* Mg21Si2Pt [P-1]: ML-r2SCAN v_t 3.2 km/s
* Mo2PdB2 [P-1]: ML-r2SCAN v_t 3.8 km/s